Properties predicted by machine learning for known or invented materials

ML-r2SCAN+rVV10 run on SnTe(110) (Fm3̄m) on a Ca₂SnO₄(101) (Pbam) substrate, lattice match 2 finished: shortest interatomic distance across the interface = 2.1 Å
ML-r2SCAN+rVV10 run on CaSc₂O₄(100) (Pnma) on a Li₂Te(111) (Fm3̄m) substrate finished: shortest interatomic distance across the interface = 1.8 Å